Approximate values: calculated results with some random noise added.

Checked the approximate HSE06 binding energy (positive if they attract) (La_Al(+1) + v_O(+2) → La_Al–v_O(+3)) for the La_Al-V_O complex in α-Al2O3 (remark: a lower state of La_Al–v_O(+3) may be missing) and got 1.72 eV.
Evaluating the binding energy (positive if they attract) (C_O(+4) + H_i(+1) → C_O–H_i(+5)) for the C_O-H_i complex in β-Ga2O3 (remark: C_O–H_i(+5) may not be converged; the host may rearrange around C_O–H_i(+5)) with approximate PBE0 gives about -1.3 eV.
Within approximate r2SCAN, the binding energy (positive if they attract) (C_O(+2) + N_O(0) → C_O–N_O(+2)) for the C_O-N_O complex in corundum (Al2O3) comes to about 3.20 eV.
The table lists the approximate HSE06 binding energy (positive if they attract) (Fermi level at the conduction band's bottom) for the N_B-V_B complex in h-BN (remark: the host may rearrange around N_B–v_B(-3); N_B–v_B(-3) may not be converged; the host may rearrange around N_B(-1); v_B(-3) may not be converged; v_B can rearrange into a lower defect) as 0.50 eV.
Method: approximate PBE0; property: binding energy (positive if they attract) (N_O(+3) + v_Zn(0) → N_O–v_Zn(+3)); structure: N on O's site next to a vacancy of Zn in wurtzite ZnO (P63mc) (remark: N_O–v_Zn(+3) can rearrange into a lower defect; N_O–v_Zn can rearrange into a lower defect; the host may rearrange around N_O(+3)); value: about 5.17 eV.
When Mg on Hf's site next to Y on Zr's site in HfZrO4 (Pc, an ordered alloy) is treated with approximate PBE0, the binding energy (positive if they attract) (Mg_Hf(-2) + Y_Zr(-1) → Mg_Hf–Y_Zr(-3)) is -0.3 eV.
In approximate PBE0, the binding energy (positive if they attract) (Mg_Al(+1) + Mg_Al(+1) → Mg_Al–Mg_Al(+2)) associated with the Mg_Al-Mg_Al complex in rhombohedral AlLaO3 (remark: the host may rearrange around Mg_Al–Mg_Al(+2)) is 0.9 eV.
System: the F_S-N_S complex in 2H-MoS2 (P63/mmc, hexagonal); functional: approximate HSE06; binding energy (positive if they attract) (Fermi level at mid-gap): about 0.80 eV.
At the approximate PBE0 level, the binding energy (positive if they attract) (Si_Hf(0) + Ti_Hf(-1) → Si_Hf–Ti_Hf(-1)) for the Si_Hf-Ti_Hf complex in monoclinic HfO2 is about 0.7 eV.
The value we adopt for the approximate r2SCAN binding energy (positive if they attract) (C_Al(0) + C_Al(0) → C_Al–C_Al(0)) of the C_Al-C_Al complex in α-Al2O3 (R-3c, rhombohedral) (remark: the host may rearrange around C_Al–C_Al(0); C_Al–C_Al(0) may not be converged) is 5.19 eV.
As for the Mg_Si-S_O complex in α-quartz O2Si, the binding energy (positive if they attract) (Mg_Si(-2) + S_O(0) → Mg_Si–S_O(-2)) with approximate r2SCAN comes out at 0.44 eV.
With the approximate PBE0 functional, the binding energy (positive if they attract) (Ta_Hf(0) + v_Zr(-4) → Ta_Hf–v_Zr(-4)) for the Ta_Hf-V_Zr complex in HfO4Zr (Pc, monoclinic, ordered alloy structure) (remark: Ta_Hf–v_Zr can rearrange into a lower defect; v_Zr can rearrange into a lower defect) works out to 0.50 eV.
The table lists the approximate PBE0 binding energy (positive if they attract) (S_O(0) + K_i(-1) → S_O–K_i(-1)) for the S_O-K_i complex in alpha-quartz O2Si (P3221, trigonal) (remark: the host may rearrange around S_O–K_i(-1); the host may rearrange around K_i(-1)) as 0.5 eV.
Checked the approximate r2SCAN binding energy (positive if they attract) (Mg_Si(-2) + F_i(-1) → Mg_Si–F_i(-3)) for the Mg_Si-F_i complex in alpha-quartz O2Si (P3221, trigonal) (remark: Mg_Si–F_i(-3) may not be converged; Mg_Si–F_i can rearrange into a lower defect; F_i can rearrange into a lower defect) and got -1.87 eV.
The value we adopt for the approximate HSE06 binding energy (positive if they attract) (N_O(+1) + Zr_Si(0) + h⁺ → N_O–Zr_Si(+2)) of the N_O-Zr_Si complex in alpha-quartz O2Si is 1.85 eV.
The binding energy (positive if they attract) (Fermi level at the conduction band's bottom) obtained with approximate HSE06 for the P_Ge-Sb_Ge complex in diamond-cubic Ge is about -0.08 eV.
If approximate r2SCAN is used for the Mg_Hf-Y_Hf complex in HfO2 (Pca21, orthorhombic) (remark: the host may rearrange around Mg_Hf(0)), the resulting binding energy (positive if they attract) (Mg_Hf(0) + Y_Hf(-1) → Mg_Hf–Y_Hf(-1)) is about 1.3 eV.
Note that the approximate HSE06 binding energy (positive if they attract) (Fermi level at the host's own trapped electron's level) for the F_O-V_Zr complex in zircon-type O4SiZr (remark: the host may rearrange around F_O(-1); v_Zr(-4) may not be converged) is about 0.50 eV.
